| Formula | Symmetry | Method | Energy separation between the two highest valence bands [eV] |
|---|---|---|---|
| Se18F17IO3 | P2_1 | ML-r2SCAN+rVV10 | 0.005 |